Neural-network predictions for possibly hypothetical materials (not simulated directly):

compound, symmetry, case, theory, remark, result
Bi3Ga2AlO9, I-43m, -, ML-r2SCAN, -, estimated minimum vertical gap between the valence and conduction bands 3.41 eV
Hf8Al2SbN4, Pmm2, -, ML-r2SCAN, -, crystallographic density D_x 11.6 g/cc
BiOCl(001) with a K(110) overlayer, -, -, ML-r2SCAN+rVV10, this method failed a lab check, W_adh (upper limit 2 × metal surface energy) 0.232 J m-2
V3Ni2, I4/mmm, -, ML-r2SCAN, -, mean imaginary part of the interband dielectric function from 800 to 2500 nm 48.2
AgGaSb2Se6, Pbca, -, ML-r2SCAN+rVV10, -, E_CB2 − E_CB1 0.00 eV
Mg3Ni4Ag2, P-3m1, -, ML-r2SCAN, -, electronic density of states at the Fermi level N(E_F) 0.514 per eV per atom
Ir2PdSi, Cmcm, -, ML-r2SCAN, -, imaginary part of the interband dielectric function at 5 eV 7.42
Y2O2Se, P-3m1, at 300 K, ML-r2SCAN, -, upper cut-off frequency enclosing 90% of the integrated spectral thermal conductivity κ(ω) 172 cm⁻¹
HgMg3TeS3, R3m, -, ML-r2SCAN+rVV10, -, cohesive energy per atom 3.38 eV/atom
Ho2Rh4AlSn, P1, -, ML-r2SCAN, -, spectral reflectance R(λ) at 450 nm 46.5 %
CeV2Si, Cmcm, -, ML-r2SCAN, -, DOS at the Fermi level 0.99 per eV per atom
NaDyO2, I-4, -, ML-r2SCAN, -, stiffness coefficient c13 62 GPa
Mo2NbSe6, C2/m, -, ML-r2SCAN+rVV10, -, hyperbolic bandwidth 0.004 eV
Be2SiGeP4, I-4, -, ML-r2SCAN, -, stiffness coefficient c44 88.3 GPa
KGe2Br5, I4/mcm, -, ML-r2SCAN+rVV10, -, mean acoustic wave velocity 1.79 km s⁻¹
Sr4AlNbO8, Cmmm, -, ML-r2SCAN, -, strongest IR peak position 337 cm⁻¹